Estimates for ideal, clean interfaces

When Pm-3n Mo3Si(100) on P-421m BaS3(001) is calculated with ML-predicted r2SCAN+rVV10 (remark: this method failed a lab check: work of separation), the interfacial work of separation is 3.1 J m-2.